# Predictions of a model fitted to DFT for known or invented materials

crystal & symmetry & case & functional & remark & result \\
\hline
monoclinic Gd$_{2}$IrO$_{5}$ & No. 14 & - & ML-GGA-PBEsol & without LO-TO splitting & top zone-centre optical mode 695 cm⁻¹ \\
amorphous Hf27Sn9S47Te17 & - & - & ML-r²SCAN & a learned potential made the glass & DC dielectric constant 22.2 \\
Ni13Se2 & P-1 & (-211) surface & ML-r²SCAN & - & workfunction 4.68 eV \\
Y4Pt2AlGe & P-6m2 & (0001) surface & ML-RPBE & - & E$_{ad}$ of H using RPBE -0.74 eV \\
tetragonal BaB$_{6}$O & No. 123 & - & ML-r²SCAN & without LO-TO splitting & top zone-centre optical mode 1151 cm⁻¹ \\
tetragonal La$_{2}$Bi$_{2}$Zn & No. 123 & - & ML-r²SCAN & - & predicted bandgap energy 0.00 eV \\
amorphous Zn44Ca56 & - & - & ML-r²SCAN & a learned potential made the glass; the modulus is about 15% above a fully relaxed glass's & E-modulus 26.8 GPa \\
amorphous Si52N39Ti9 oxide & - & - & ML-r²SCAN+rVV10 & a learned potential made the glass & dens. 2.77 g/cc \\
PbHf3N2 & P63/mmc & (10-10) surface & ML-r²SCAN & - & E$_{surf}$ 1.41 J/m^2 \\
trigonal GaZrTaO$_{6}$ & No. 163 & - & ML-r²SCAN & without LO-TO splitting & top zone-centre optical mode 785 cm⁻¹ \\
monoclinic Sc$_{2}$NiPtO$_{6}$ & No. 14 & - & ML-HSE & - & high-frequency relative permittivity 5.32 \\
Tl/AlGaN$_{2}$(0001) interface & - & - & ML-r²SCAN with HSE06 band edges & this method failed a lab check & n-type Schottky barrier 1.19 eV \\
monoclinic Dy$_{2}$OSe$_{2}$ & No. 14 & O vacancy defect & ML-DD-RSH-CAM & further charges may be stable; 4f levels left out & transition level ε(+/0) measured from the VBM 2.33 eV \\
monoclinic CeMg$_{2}$Zn$_{4}$Au$_{3}$(001) surface & No. 6 & - & ML-r²SCAN & - & E$_{surf}$ 1.01 J/m^2 \\
In(110)/ZnGeP$_{2}$(100) & - & - & ML-r²SCAN+rVV10 with HSE06 band edges & this method failed a lab check & n-type Schottky barrier 1.20 eV \\
monoclinic RuNb$_{2}$O$_{5}$ & No. 7 & - & ML-r²SCAN+U & - & predicted bandgap energy 0.04 eV \\
Y2ReFe3 & P63/mmc & - & ML-r²SCAN & - & modulus of elasticity in shear 42.5 GPa \\
amorphous Nb35Fe32In18Zr15 oxide & - & - & ML-r²SCAN+rVV10 & a learned potential made the glass & dens. 5.29 g/cc \\
hexagonal K$_{2}$SrCaNb$_{6}$O$_{18}$ & No. 188 & - & ML-r²SCAN & without LO-TO splitting & top zone-centre optical mode 906 cm⁻¹ \\
Mn2Pt3Ga & C2/m & (010) surface & ML-r²SCAN & - & E$_{surf}$ 1.71 J/m^2 \\
tetragonal Ba$_{2}$CuBi$_{3}$P$_{2}$W & No. 119 & - & ML-HSE & - & predicted bandgap energy 0.00 eV \\
cubic BaBe$_{6}$HgS$_{8}$ & No. 225 & diffusion of interstitial Hg, ion charge: 2, path: the easiest & ML-r²SCAN on a learned potential's paths & - & migration energy 0.46 eV \\
trigonal Pr$_{4}$V$_{2}$O$_{9}$(01$\bar{1}$2) surface & No. 165 & - & ML-r²SCAN & 4f levels left out & E$_{vac}$ − E$_{VBM}$ 2.56 eV \\
amorphous HfSrScON (23.6 at.% Hf, 10 at.% Sr, 6.4 at.% Sc, 46.9 at.% O and 13.2 at.% N) & - & - & ML-r²SCAN with HSE06's shift & a learned potential made the glass; this method failed a lab check & predicted optical band gap E$_{g}$ from the Tauc plot 3.86 eV \\
In0.375Al0.625P/Al0.1875Ga0.8125As0.125P0.875 on GaP(110) & - & - & ML-HSE06 + spin-orbit coupling & this method failed a lab check & electron barrier from In$_{0.375}$Al$_{0.625}$P into Al$_{0.1875}$Ga$_{0.8125}$As$_{0.125}$P$_{0.875}$ 0.52 eV \\
NaCuO2 & P-4m2 & (001) surface & ML-r²SCAN+U+rVV10 & - & E$_{vac}$ − E$_{VBM}$ 4.34 eV \\
YIr$_{2}$(100)/Pt(111), coincidence cell 4 & - & - & ML-r²SCAN+rVV10 & this method failed a lab check & separation work 4.41 J/m^2 \\
cubic YTiCu$_{2}$ & No. 225 & - & ML-r²SCAN & - & bulk modulus K 98 GPa \\
amorphous Al$_{0.6}$Y$_{0.4}$O$_{1.5}$/monolayer MoTe$_{2}$ gate stack & - & - & ML-r²SCAN with hybrid band edges & a learned potential made the glass; this method failed a lab check & electron barrier from MoTe$_{2}$ into Al$_{0.6}$Y$_{0.4}$O$_{1.5}$ 2.20 eV \\
tetragonal W$_{2}$FeGa$_{2}$ & No. 127 & one iron and one tungsten atom with their lattice sites swapped, charge: 0 & ML-r²SCAN & - & energy cost of swapping two nearby atoms 0.60 eV \\
amorphous Se-As-Si-Te (33 at.% As, 18 at.% Si and 5 at.% Te, balance Se) & - & - & an ML model of a learned potential & - & dens. 3.74 g/cc \\
trigonal Ba$_{3}$CdNb$_{2}$O$_{9}$(01$\bar{1}$2) surface & No. 164 & - & ML-r²SCAN & - & E$_{vac}$ − E$_{VBM}$ 5.69 eV \\